Formula, Space group, Method, Real part ε_1 of the complex permittivity for 633 nm light
Ti2Au2BN, "P-3m1, no. 164", ML-r2SCAN, -1.9
Hf4Zn5FeNi24Ag2, R3, ML-r2SCAN, -9.0
Ga6Cu20Ni3Pt4, "P4/mmm, no. 123", ML-r2SCAN, -10.8
Nb6RhIn, Pm-3, ML-r2SCAN, -11.5
Al8PdPt3Rh4, "P4/mmm, no. 123", ML-r2SCAN, -3.7
Cr4PdMg2Al, "R-3m, no. 166", ML-r2SCAN, 4.2
CaAu2Al9, I41/amd, ML-r2SCAN, -21.3
LaPd3B, "P4mm, no. 99", ML-r2SCAN, 1.6
CaLa2Al2, "Cmmm, no. 65", ML-r2SCAN, -3.2
Mg3YAg2, "Pmc2_1, no. 26", ML-r2SCAN, -13.5
Ta2CN, "P-6m2, no. 187", ML-r2SCAN, 8.3
SrBa10In, "Pmmm, no. 47", ML-r2SCAN, -5.8